Learned estimates of DFT results for materials that may not exist (not calculations)

HfMoSi (Pnma), Mo and Hf on each other's sites, charge: 0 by ML-r²SCAN => energy cost of swapping two nearby atoms 1.70 eV
junction between Al0.625Ga0.375As0.8125P0.1875 and GaAsSb (37.5% Sb), pseudomorphic on InP(001) by ML-HSE06 + spin-orbit coupling (remark: this method failed a lab check) => conduction band discontinuity ΔEc (positive if higher in GaAs0.625Sb0.375) -0.23 eV
a-InAsSbS (atomic ratio In:As:Sb:S = 7:27:24:42) by ML-HSE06 (remark: a learned potential made the glass) => predicted bandgap without tail states 1.83 eV
KFe2Se3 (Cmcm, No. 63), calculated at 300 K by ML-r²SCAN+rVV10 => isotope-pure lattice thermal conductivity (LTC) 0.74 W/mK
Th10Sn3Te26 (010) (P2/c, No. 13) by ML-r²SCAN => ionization energy 5.01 eV
Sr3Al4O9 (P-1, No. 2) by ML-r²SCAN (remark: without LO-TO splitting) => highest Γ-point phonon frequency 886 cm-1
junction between PbHfO3 and CaHfO3, pseudomorphic on NdScO3(001) by an ML model of a dielectric-dependent hybrid + spin-orbit coupling (remark: this method failed a lab check) => valence band discontinuity ΔEv (positive if higher in PbHfO3) 1.16 eV
Zr3Se4 (Cmmm) by ML-r²SCAN+rVV10 => incompressibility 88 GPa